Machine-learning estimates, not calculations

With surrogate HSE06, we obtain for a nearest-neighbor pair of Sc substituting for Hf and Ni substituting for Hf in polar orthorhombic HfO2 a defect-pair binding energy for Ni_Hf(0) + Sc_Hf(-1) → Ni_Hf–Sc_Hf(-1) of 0.17 eV.